Surrogate-model predictions

Task: estimate the ML-predicted HSE06 result for the nearest-neighbour configuration of Be at a site normally held by Si and substitutional P on the Si site in zinc-blende SiGe (F-43m) (an ordered alloy).
Answer: binding energy (positive if they attract) (Fermi level at mid-gap) 0.58 eV

Q: What does ML-estimated HSE06 give for the Se_O-F_i pair in baddeleyite (ZrO2)?
A: The energy released by the reaction Se_O(+4) + F_i(0) → Se_O–F_i(+4) is 1.31 eV.

Q: What does estimated HSE06 give for the V_Hf-O_i pair in monoclinic HfO2?
A: The binding energy for E_F pinned at the host's own trapped hole's level is 0.66 eV.

Task: estimate the estimated HSE06 result for Ba on Al's site next to interstitial Be in α-Al2O3 (R-3c).
Answer: pair binding energy for a Fermi level at the conduction band's bottom 0.4 eV

Q: What does estimated HSE06 give for the C_N substitutional defect in the first coordination shell of substitutional Ni on the Ga site in wurtzite GaN?
A: The binding energy (positive if they attract) (Fermi level at mid-gap) is -0.15 eV.

Q: What does ML-predicted HSE06 give for Cu at a site normally held by Mo with Ca at a site normally held by Mo as its nearest neighbour in bulk 2H-MoS2?
A: The binding energy for Ca_Mo(0) + Cu_Mo(0) → Ca_Mo–Cu_Mo(0) is 1.29 eV.

Q: What does estimated HSE06 give for a complex of a Ba_Si substitution and a Ga atom occupying a Si site in orthorhombic Si2N2O?
A: The binding energy (attraction positive) for Ba_Si(+1) + Ga_Si(-1) → Ba_Si–Ga_Si(0) is 1.03 eV.

Q: What does ML-predicted HSE06 give for a complex of vanadium in an interstitial position and a Si monovacancy in 4H-silicon carbide?
A: The binding energy (positive if they attract) (v_Si(-1) + vanadium_i(0) → v_Si–vanadium_i(-1)) is 5.26 eV.

Q: What does ML-HSE06 give for a Li_i interstitial beside interstitial hydrogen in periclase (MgO)?
A: The charge-neutral pair binding energy is 3.26 eV.

Q: What does surrogate HSE06 give for the first-neighbour pair formed by Y substituting for Ge and Co at an interstitial site in argutite (GeO2)?
A: The E_B (neutral) is 3.84 eV.

Q: What does surrogate HSE06 give for the Na_Ca-Se_F pair in fluorite CaF2?
A: The charge-conserving binding energy for Na_Ca(-1) + Se_F(+3) → Na_Ca–Se_F(+2) is 2.42 eV.

Task: estimate the ML-predicted HSE06 result for a Li atom at an interstitial site beside Pd on the Si site in silicon.
Answer: fixed-charge binding energy (q = -1) 0.9 eV

Task: estimate the ML-estimated HSE06 result for Sb on the Ga sublattice immediately neighbouring Te at a site normally held by P in zinc-blende GaP.
Answer: binding energy of the neutral pair 0.24 eV

Q: What does estimated HSE06 give for the first-neighbour pair formed by Sn at a site normally held by Ge and a single Mn interstitial in diamond-cubic Ge (Fd-3m)?
A: The charge-conserving binding energy for Sn_Ge(0) + Mn_i(+1) → Sn_Ge–Mn_i(+1) is 0.11 eV.

Q: What does estimated HSE06 give for Mn occupying one Ti site paired with Zr at a site normally held by Sr at nearest-neighbour distance in tetragonal SrTiO3 (I4/mcm)?
A: The binding energy (positive if they attract) (Mn_Ti(+2) + Zr_Sr(+2) + h⁺ → Mn_Ti–Zr_Sr(+5)) is 0.02 eV.

Task: estimate the ML-estimated HSE06 result for the Mg_Si-Be_i pair in α-quartz SiO2.
Answer: binding energy at E_F = mid-gap 4.12 eV